Rough figures, taken from calculations and perturbed at random

approximate HSE06 predicts that the Sc_Hf-W_Hf pair in monoclinic HfO2 (P21/c) has a thermodynamic 0/-1 level above the valence band of 3.78 eV.